Q: What does ML-r2SCAN+U give for a (001)-oriented surface of BaCuP$_{2}$O$_{7}$ (P$\bar{1}$) (from the bulk band edges)?
A: The VBM depth below vacuum is 6.53 eV.

Task: estimate the ML-r2SCAN+rVV10 result for a (10$\bar{1}$4)-oriented surface of NaSr$_{2}$GdTe$_{3}$Se (R$\bar{3}$m) (from the bulk band edges).
Answer: VBM depth below vacuum 4.75 eV

Task: estimate the ML-r2SCAN+U result for the (110) surface of CoAl2O4 (Fd-3m) (from the bulk band edges).
Answer: VBM depth below vacuum 6.19 eV

Task: estimate the ML-DFT-r2SCAN result for the (118) surface of Ba8Sr12Sb10O5 (I-4m2) (from the bulk band edges).
Answer: VBM depth below vacuum 2.85 eV